Properties predicted by machine learning for real and hypothetical materials (not simulated directly):

Compound & Space group & Method & Remark & Result \\
\hline
junction between Al₀.₀₆₂₅Ga₀.₉₃₇₅As₀.₅₆₂₅Sb₀.₄₃₇₅ and GaAs grown on GaSb(001) & - & ML-HSE06+SOC & this method failed a lab check & hole barrier from the first layer into the second 0.1 eV \\
NpYb₂O₆ & P4₂/mnm & ML-r2SCAN+U & - & shear modulus 62 GPa \\
BaMgAs₂O₈ & C2 & ML-r2SCAN+U & - & energy of formation -1.9 eV/atom \\
BaTlNaO₃ & C2/c & ML-r2SCAN meta-GGA & without LO-TO splitting & top optical phonon 520 cm-1 \\